Machine-learning estimates, not calculations

When the Se_Si substitutional defect in the first coordination shell of the Mn_i defect in silicon is calculated with ML-predicted HSE06, the binding energy with the Fermi level at the conduction band's bottom is 1.05 eV.
When interstitial N next to interstitial vanadium (V, which isn't a vacancy) in HfSiO4 in I41/amd is calculated with surrogate hybrid DFT (HSE06), the E_bind (> 0 is attractive) for neutral pair from neutral constituents is 4.02 eV.
We ran ML-HSE06 on Si on C's site next to interstitial C in C in Fd-3m and found that its neutral binding energy is 1.21 eV.
We ran ML-estimated HSE06 on the nearest-neighbour pair of N substituting for O and Na occupying one Al site in sapphire (Al2O3) and found that its binding energy when E_F lies at mid-gap is -0.97 eV.
When a complex of sodium in place of one gallium atom and interstitial oxygen in beta-Ga2O3 in C2/m is calculated with estimated HSE06, the association energy for Na_Ga(-2) + O_i(-2) → Na_Ga–O_i(-4) is -0.67 eV.
We ran ML-estimated HSE06 on the Al_B substitutional defect and F on the N sublattice on neighbouring sites in h-BN and found that its binding energy for Al_B(0) + F_N(+2) → Al_B–F_N(+2) is 1.43 eV.
When the K_i-O_i complex in 4H-SiC is calculated with ML-HSE06, the pair binding energy for a Fermi level at the valence band's top is 0.35 eV.
When the 1NN complex of one Y atom in place of a host Ga atom with the V_As defect in zinc-blende GaAs in F-43m is calculated with ML-predicted HSE06, the complex binding energy, Y_Ga(0) + v_As(+1) → Y_Ga–v_As(+1) is 0.79 eV.